Values estimated by a neural network for materials that may not exist (not calculations):

compound	space group	case	theory	remark	result
LiCaSF	Pnma	-	ML-r²SCAN	-	bulk modulus 54 GPa
ZnCdSi2P4	I-4	substitutional Li on the Cd site	ML-HSE06	further charges may be stable	acceptor level (0/1−) above Ev 0.05 eV
Mn2O3	R-3	(0001) surface	ML-r2SCAN+U	-	ionization energy 4.62 eV
amorphous Ni89Ge11 oxide	-	-	ML-r2SCAN+rVV10	a learned potential made the glass	per-atom formation energy -1.46 eV atom⁻¹
Y2MgO4	Fd-3m	(311) surface	ML-r²SCAN	-	surface energy 1.27 J/m^2
GaNi5Sc6	Cmmm	-	ML-r²SCAN	-	ħω_p 4.80 eV
InSbF6	R-3	-	ML-GGA-PBEsol	-	estimated bandgap 2.90 eV
BiAgCaSrSe4	Fmm2	-	ML-HSE06	-	high-frequency relative permittivity 9.1
MnCeSr2O6	P21/c	-	ML-r2SCAN+U	-	shear elastic modulus 69 GPa
ZnLi3	Fm-3m	-	ML-r²SCAN	-	bulk modulus 24.1 GPa
Zr2SrBaSe3S3	P3	-	ML-HSE06	-	estimated bandgap 1.79 eV
Ag16Cu8NiO4(PO4)7	P1	(012) surface	ML-r²SCAN	-	surface energy 0.50 J/m^2